These calculated values have been blurred a little, so none is exact.

The binding energy (positive if they attract) (Al_La(0) + N_O(+4) → Al_La–N_O(+4)) obtained with approximate HSE06 for the N_O–Al_La pair in hexagonal La2O3 (P-3m1, trigonal) (remark: N_O(+4) may not be converged) is 1.9 eV.
As for the O_As–Cu_Ga pair in ZB GaAs, the binding energy (positive if they attract) (Fermi level at the valence band's top) with approximate HSE06 comes out at about 1.3 eV.
Our approximate r2SCAN estimate of the binding energy (positive if they attract) (Mg_Zr(0) + F_i(-1) → Mg_Zr–F_i(-1)) for the F_i–Mg_Zr pair in monoclinic ZrO2 (P21/c, monoclinic) (remark: Mg_Zr–F_i(-1) can rearrange into a lower defect; Mg_Zr–F_i can rearrange into a lower defect; F_i can rearrange into a lower defect) is about 1.68 eV.
The approximate r2SCAN value of the binding energy (positive if they attract) (Bi_Si(+1) + F_i(-1) → Bi_Si–F_i(0)) for the F_i–Bi_Si pair in diamond cubic Si (Fd-3m, cubic) is 0.80 eV.
The table lists the approximate HSE06 binding energy (positive if they attract) (Fermi level at the conduction band's bottom) for Sn on In's site next to Zn on In's site in zinc-blende InP (F-43m) as -0.1 eV.
Going by approximate HSE06, the binding energy (positive if they attract) (v_N(+1) + v_Si(-2) → v_N–v_Si(-1)) for the Vac_Si–Vac_N pair in sinoite (Si2N2O) (remark: v_N–v_Si(-1) can rearrange into a lower defect; v_N–v_Si can rearrange into a lower defect; v_N can rearrange into a lower defect; the host may rearrange around v_Si(-2); v_Si can rearrange into a lower defect) should be about 5.2 eV.
The approximate r2SCAN functional places the binding energy (positive if they attract) (F_O(+1) + v_Ge(-4) → F_O–v_Ge(-3)) for the Vac_Ge–F_O pair in tetragonal GeO2 (remark: F_O–v_Ge can rearrange into a lower defect; v_Ge(-4) may not be converged; v_Ge can rearrange into a lower defect) at about 2.57 eV.
Checked the approximate HSE06 binding energy (positive if they attract) (Fermi level at the valence band's top) for the Y_Al–Ga_Al pair in corundum (Al2O3) and got 0.1 eV.
Based on approximate HSE06, the binding energy (positive if they attract) (C_S(0) + N_S(-1) → C_S–N_S(-1)) for the N_S–C_S pair in 2H-MoS2 (P63/mmc, hexagonal) is estimated at about 0.70 eV.
Approximate HSE06 predicts the binding energy (positive if they attract) (N_O(0) + v_O(+2) → N_O–v_O(+2)) for the Vac_O–N_O pair in cubic Y2O3 (Ia-3, cubic) to be 0.5 eV.
